Surrogate-model predictions

Within ML-estimated r²SCAN+rVV10, the Sr(0001)/Ba$_2$TiO$_4$(001) interface (remark: this method failed a lab check: work of separation) is found to have a work of separation W$_{sep}$ of 0.75 J/m².
Within ML-estimated r²SCAN+rVV10, the SiC$_2$N$_4$(110)/AlGaAs$_2$(100) [zincblende (110)] interface is found to have a work of separation W$_{sep}$ of 0.9 J/m².
the SnSe(100) [Pnma]/RbHoSe$_2$(10$\bar{1}$4) interface was studied in ML-estimated r²SCAN+rVV10, where its work of separation W$_{sep}$ equals 0.5 J/m².
the Nb$_3$Pt(110)/CuAl(001) interface was studied in ML-estimated r²SCAN+rVV10, where its work of separation W$_{sep}$ equals 3.83 J/m².
P4/nmm TaMoN(001) on Pm-3m TiRe(100) was studied in ML-estimated r²SCAN+rVV10, where its work of separation W$_{sep}$ equals 5.6 J/m².
Within ML-estimated r²SCAN+rVV10, the Cr(100)/LaMg$_3$(110) interface is found to have a work of separation W$_{sep}$ of 2.24 J/m².
Within ML-estimated r²SCAN+rVV10, the TmIn$_3$(110)/Sc$_5$Si$_3$(10$\bar{1}$0) interface is found to have a work of separation W$_{sep}$ of 2.35 J/m².
Within ML-estimated r²SCAN+rVV10, the CaZn$_2$As$_2$(0001)/cubic ZrO$_2$(111) interface is found to have a work of separation W$_{sep}$ of 0.59 J/m².
the Ru(10$\bar{1}$0)/In(001) interface was studied in ML-estimated r²SCAN+rVV10, where its work of separation W$_{sep}$ equals 3.12 J/m².
Within ML-estimated r²SCAN+rVV10, the Rh(001)/CrB-type TaB(101) interface (remark: this method has passed no lab check, and failed one on pairs that react) is found to have a work of separation W$_{sep}$ of 5.21 J/m².
Within ML-estimated r²SCAN+rVV10, the Pd$_3$B(001)/TiN(100) interface is found to have a work of separation W$_{sep}$ of 2 J/m².
the TiSi(001)/Ba$_2$Bi$_2$O$_5$(100) interface was studied in ML-estimated r²SCAN+rVV10 (remark: this method failed a lab check: work of separation), where its work of separation W$_{sep}$ equals 1.41 J/m².
Within ML-estimated r²SCAN+rVV10, the PtSi(101)/ZnSe(111)A interface (remark: this method failed a lab check: work of separation) is found to have a work of separation W$_{sep}$ of 0.96 J/m².
Within ML-estimated r²SCAN+rVV10, the Cu$_3$Al(100)/Fe$_2$B(211) interface is found to have a work of separation W$_{sep}$ of 3.38 J/m².
the Nb$_2$GaC(0001)/Sc$_5$Si$_3$(0001) interface was studied in ML-estimated r²SCAN+rVV10, where its work of separation W$_{sep}$ equals 4.22 J/m².
Within ML-estimated r²SCAN+rVV10, the TbHg(111)/MoB$_2$(10$\bar{1}$4) interface is found to have a work of separation W$_{sep}$ of 2.8 J/m².
Within ML-estimated r²SCAN+rVV10, the Y$_3$Ge$_4$(001)/HfRu(110) interface is found to have a work of separation W$_{sep}$ of 2.87 J/m².
Within ML-estimated r²SCAN+rVV10, Pm-3m SrMg(111) on R-3m B6As(0001) (remark: this method failed a lab check: work of separation) is found to have a work of separation W$_{sep}$ of 2.57 J/m².
Within ML-estimated r²SCAN+rVV10, the FeNi$_3$(111)/MoSe$_2$(0001) interface (remark: this method failed a lab check: work of separation) is found to have a work of separation W$_{sep}$ of 1.3 J/m².
the PtGe$_2$(101)/Ca(100) interface was studied in ML-estimated r²SCAN+rVV10, where its work of separation W$_{sep}$ equals 2.2 J/m².
Within ML-estimated r²SCAN+rVV10, the TaIr$_3$(111)/WC(10$\bar{1}$0) interface is found to have a work of separation W$_{sep}$ of 5.1 J/m².
Within ML-estimated r²SCAN+rVV10, the LaCuO$_3$(01$\bar{1}$2)/CaI$_2$(0001) interface (remark: this method failed a lab check: work of separation) is found to have a work of separation W$_{sep}$ of 0.32 J/m².
P63/mmc Ru(0001) on P-3m1 HfS2(0001) was studied in ML-estimated r²SCAN+rVV10 (remark: this method failed a lab check: work of separation), where its work of separation W$_{sep}$ equals 1.51 J/m².
Within ML-estimated r²SCAN+rVV10, the Ni$_3$Sn$_4$(001)/LaMg$_2$(100) interface is found to have a work of separation W$_{sep}$ of 2.11 J/m².
Within ML-estimated r²SCAN+rVV10, P4132 Mo3Al2C(110) on F-43m LiZnP(110) (remark: this method failed a lab check: work of separation) is found to have a work of separation W$_{sep}$ of 1.98 J/m².
the TiAl(101)/CuTe(001) interface was studied in ML-estimated r²SCAN+rVV10, where its work of separation W$_{sep}$ equals 1.34 J/m².
the CdZnTe$_2$(112) [zincblende (110)]/TiO$_2$(110) [P4$_2$/mnm] interface was studied in ML-estimated r²SCAN+rVV10, where its work of separation W$_{sep}$ equals 0.6 J/m².
Pb(111) on Al2O3(11−20) (corundum structure) was studied in ML-estimated r²SCAN+rVV10 (remark: this method failed a lab check: a work of adhesion's change between two substrates), where its work of separation W$_{sep}$ equals 0.47 J/m².
Within ML-estimated r²SCAN+rVV10, the Pt$_2$Ge(10$\bar{1}$0)/Hf$_2$S(0001) interface is found to have a work of separation W$_{sep}$ of 4.9 J/m².
Within ML-estimated r²SCAN+rVV10, the Mo$_3$B$_2$(110)/ZnCN$_2$(110) interface (remark: this method failed a lab check: work of separation) is found to have a work of separation W$_{sep}$ of 1.5 J/m².
the LaRh(010)/PdCoO$_2$(01$\bar{1}$2) interface was studied in ML-estimated r²SCAN+rVV10, where its work of separation W$_{sep}$ equals 2.43 J/m².
the Ni$_3$Se$_2$(01$\bar{1}$2)/PtP$_2$(100) interface was studied in ML-estimated r²SCAN+rVV10 (remark: this method failed a lab check: work of separation), where its work of separation W$_{sep}$ equals 1.66 J/m².